Neural-network predictions for known or invented materials (not first-principles results).

According to ML-r2SCAN meta-GGA, the (0001) surface of Mo3Te4 (space group R-3) has a r²SCAN adsorption energy of H of 0.14 eV.

According to ML-r2SCAN meta-GGA, the (103) CoIr5Ga4 surface (space group No. 123) has a r²SCAN adsorption energy of H of -0.79 eV.

At the ML model of the study of adsorption in HSE06 (starting from r2SCAN's structures) level, the (109) Sc6Fe2Ga surface (space group No. 71) shows a HSE06 adsorption energy of Cl of -3.16 eV.

At the ML-RPBE level, the (213) LaRu9Si4 surface (space group No. 140) shows a RPBE-calculated adsorption energy E_ads for CH3 of 0.30 eV.

At the ML-r2SCAN meta-GGA level, the (110) Cu2PdGe surface (space group No. 225) shows a H2O adsorption energy (r2SCAN) of -0.32 eV.

According to ML-RPBE, the (112) HfTiN2 surface (space group No. 141) has a RPBE-calculated adsorption energy E_ads for OH of -1.69 eV.

According to ML-r2SCAN meta-GGA, the (001) Pr5Hg2Bi4Te4 surface (space group No. 38) has an OH adsorption energy (r2SCAN) of -0.63 eV.

At the ML-r2SCAN meta-GGA level, the (301) surface of LiPr2Y2 (space group P4/mbm) shows a r²SCAN adsorption energy of N of -3.09 eV.